Learned estimates of DFT results for materials that may not exist (not simulated directly).

compound & space group & theory & mean linear thermal expansion coefficient at 300 K from r2SCAN [10⁻⁶/K] \\
\hline
triclinic CsHIF$_{7}$ & P-1, #2 & ML-r2SCAN, quasi-harmonic to first order & 33.0 \\